the interface between Ni₃Sn₄ and diamond(001) was studied in ML-r²SCAN with HSE06 band edges (remark: this method failed a lab check), where its electron Schottky barrier equals 4.6 eV.